| crystal | functional | remark | result |
|---|---|---|---|
| non-crystalline B0.18Te0.82 | ML-r²SCAN+rVV10 | a learned potential made the glass | density 5.3 g/cm³ |
| non-crystalline Ge0.32Si0.04Se0.64 | ML-HSE06 | a learned potential made the glass | estimated energy gap excluding band tails 2.2 eV |
| amorphous S54Y46 oxide | an ML model of a learned potential | - | density 3.9 g/cm³ |
| Au(111)/ZnSnF6(01-12) contact | ML-r²SCAN+rVV10 with HSE06 band edges | this method failed a lab check | electron barrier height 0.2 eV |